Estimates, from a fitted model

For each compound: ML-estimated specific resistance [μΩ·cm]; ML-estimated mean atomic volume [Å³]; ML-estimated melting point [kelvin]; ML-estimated Young's modulus [gigapascals]; ML-estimated heat of formation [eV per atom]
La$_{2}$Co$_{2}$GeC: 171, 19.28, 1510, 100, -0.51
InAu (Fm-3m): 11.3, 21.0, 764, 57, -0.25
YSb$_{12}$Ru$_{4}$: 391, 23.2, 1395, 130, -0.33
Sr$_{4}$Ni$_{2}$Zr: 76, 33.6, 810, 26, -0.09
IrGe2: 56, 16.71, 1406, 110, -0.29
Ho0.88Yb1.12In8Se: 38.5, 25.2, 1031, 66, -0.50
Os$_{0.9}$Al$_{0.1}$: 21.0, 14.03, 2795, 504, -0.11
YbSi2Pd4: 62, 15.54, 1516, 130, -0.86
Yb$_{0.25}$Sr$_{0.75}$: 41.1, 51.0, 977, 16, -0.02
KCu$_{4}$Te$_{3}$: 131, 23.3, 996, 33, -0.33
Ge$_{0.69}$Sn$_{0.31}$: 40.9, 26.0, 785, 90, 0.03
Al$_{3}$Au: 16.3, 16.88, 1076, 120, -0.31
Zn0.94Pd0.06: 12.0, 14.83, 805, 110, -0.15
Zr2IrS: 133, 18.15, 2151, 180, -1.30
Hf$_{2}$InN: 40.0, 16.48, 2319, 220, -1.12
Rh$_{2}$Si: 76, 13.10, 1857, 240, -0.72
Si$_{2}$IrPd$_{2}$: 53, 14.08, 1516, 190, -0.63
HfZrTiPtC4: 117, 11.77, 2467, 300, -0.75
tetragonal KNiCoAs$_{2}$ (I4/mmm, #139): 82, 19.50, 1194, 62, -0.41
CdZr$_{4}$Sb$_{2}$: 114, 22.0, 1971, 150, -0.74
Pr4MnGa6Ge6: 110, 20.0, 1196, 100, -0.61
Pt$_{2}$Sn: 20.4, 17.88, 1537, 140, -0.45
Co$_{2}$MnSn$_{0.3}$Sb$_{0.7}$: 26.6, 13.76, 1447, 190, -0.19
V$_{2}$SiC: 33.6, 11.24, 2180, 310, -0.56